Surrogate-model predictions

Q: What does ML-predicted HSE06 give for the nearest-neighbour configuration of In on the Al sublattice and one Cl atom in place of a host O atom in α-Al2O3?
A: The binding energy (positive if they attract) (Cl_O(+1) + In_Al(-2) → Cl_O–In_Al(-1)) is 1.83 eV.

Q: What does surrogate HSE06 give for Ga in place of one N atom next to substitutional S on the O sublattice in orthorhombic Si2N2O?
A: The energy lowering upon pairing, Ga_N(+1) + S_O(0) → Ga_N–S_O(+1) is 0.77 eV.

Q: What does ML-predicted HSE06 give for Bi on C's site next to interstitial Na in diamond?
A: The binding energy (attraction positive) for Bi_C(-1) + Na_i(+1) + e⁻ → Bi_C–Na_i(-1) is 2.02 eV.

Task: estimate the estimated HSE06 result for an interstitial F atom in the first coordination shell of B substituting for C in 4H-SiC.
Answer: binding energy (positive if they attract) (between neutral defects) 3.18 eV

Q: What does surrogate HSE06 give for substitutional B on the Hf site immediately neighbouring Te on the O sublattice in monoclinic HfO2?
A: The pair binding energy (B_Hf(-1) + Te_O(+2) → B_Hf–Te_O(+1)) is 3.5 eV.

Task: estimate the ML-predicted HSE06 result for the Sr_Zn substitutional defect with the F_i defect as its nearest neighbour in ZnTe (F-43m).
Answer: binding energy, neutral complex from neutral partners 0.37 eV

Q: What does estimated HSE06 give for the Li interstitial adjacent to I substituting for O in tetragonal SrTiO3 (I4/mcm)?
A: The binding energy for all-neutral constituents is -0.03 eV.

Task: estimate the ML-predicted HSE06 result for fluorine in place of one oxygen atom paired with silicon on the zirconium site in HfZrO4 (Pc) (an ordered alloy).
Answer: energy released by the reaction F_O(+1) + Si_Zr(-2) → F_O–Si_Zr(-1) 0.7 eV